Approximate values from a learned model (not calculations).

## β-YSF (0001)/cubic silicon (100) heterointerface, fit 2
ML-r²SCAN+rVV10 with HSE06 band edges results
valence-band offset (YSF minus Si): -2.33 eV